ML estimates (not first-principles results).

| Formula | Theory | Remark | Electron barrier [eV] |
|---|---|---|---|
| NbAl3 on top of ZnSe(001) | ML-r2SCAN with HSE06 band edges | this method failed a lab check | 0.67 |
| TaCr2 on top of AlN(0001) | ML-r2SCAN with HSE06 band edges | this method failed a lab check | 2.94 |
| ZrCr2 on top of Ge(111) | ML-r2SCAN with HSE06 band edges | this method failed a lab check | 0.45 |
| YNi on top of AlN(10-10) | ML-r2SCAN with HSE06 band edges | this method failed a lab check | 2.62 |
| PtTe2 on top of AlGaN2(0001) | ML-r2SCAN with HSE06 band edges | this method failed a lab check | 0.95 |
| TiGa3 on top of AlN(0001) | ML-r2SCAN with HSE06 band edges | this method failed a lab check | 2.73 |
| AuGa2 on top of SiGe(110) | ML-r2SCAN with HSE06 band edges | this method failed a lab check | 0.86 |
| Ag3Sn on top of 3C-SiC(001) | ML-r2SCAN with HSE06 band edges | this method failed a lab check | 0.41 |
| TaS2 on top of SiGe(001) | ML-r2SCAN with HSE06 band edges | this method failed a lab check | 0.50 |
| ZrW2 on top of 3C-SiC(001) | ML-r2SCAN with HSE06 band edges | this method failed a lab check | 0.43 |
| Cu2As on AlN(0001) | ML-r2SCAN with HSE06 band edges | this method failed a lab check | 2.18 |
| Pd5In3 on top of c-BN(110) | ML-r2SCAN with HSE06 band edges | this method failed a lab check | 2.40 |
| Zr3Si2 on top of β-Ga2O3(100) | ML-r2SCAN with HSE06 band edges | this method failed a lab check | 0.13 |
| Mo on top of O-terminated diamond(110) | ML-r2SCAN with HSE06 band edges | this method failed a lab check | 3.30 |
| Y3Au2 on β-Ga2O3(-201) | ML-r2SCAN with HSE06 band edges | this method failed a lab check | -0.22 |
| PtSn on top of ZnO(000-1) | ML-r2SCAN with HSE06 band edges | this method failed a lab check | 0.37 |
| Rh2Si on top of diamond(111) | ML-r2SCAN with HSE06 band edges | this method failed a lab check | 4.38 |
| ZrH on top of 6H-SiC(000-1) | ML-r2SCAN with HSE06 band edges | this method failed a lab check | 1.26 |
| PtCoO2 on top of AlGaN2(10-10) | ML-r2SCAN with HSE06 band edges | this method failed a lab check | 2.38 |
| Zr2Rh on top of Si(110) | ML-r2SCAN with HSE06 band edges | this method failed a lab check | 0.38 |
| IrGa on top of Ge(001) | ML-r2SCAN with HSE06 band edges | this method failed a lab check | 0.61 |
| Ni on top of AlN(10-10) | ML-r2SCAN with HSE06 band edges | this method failed a lab check | 3.13 |
| PdCu3 on top of InAs(110) | ML-r2SCAN with HSE06 band edges | this method failed a lab check | -0.38 |
| Nb3Te on diamond(111) | ML-r2SCAN with HSE06 band edges | this method failed a lab check | 4.01 |
| OsO2 on top of Ge(001) | ML-r2SCAN with HSE06 band edges | this method failed a lab check | 0.47 |
| ScB2 on top of GaN(10-10) | ML-r2SCAN with HSE06 band edges | this method failed a lab check | 0.88 |
| TaV2 on top of InAlAs2(110) | ML-r2SCAN with HSE06 band edges | this method failed a lab check | 0.48 |
| Gd3Si5 on ZnO(10-10) | ML-r2SCAN with HSE06 band edges | this method failed a lab check; 4f levels left out | -0.33 |
| MoAl5 on 4H-SiC(000-1) | ML-r2SCAN with HSE06 band edges | this method failed a lab check | 2.30 |
| CuGa2 on top of In2AsP(001) | ML-r2SCAN with HSE06 band edges | this method failed a lab check | 0.03 |
| Zr3Ir on top of ZnO(000-1) | ML-r2SCAN with HSE06 band edges | this method failed a lab check | -0.05 |
| ScNiGa2 on top of ZnS(001) | ML-r2SCAN with HSE06 band edges | this method failed a lab check | 0.93 |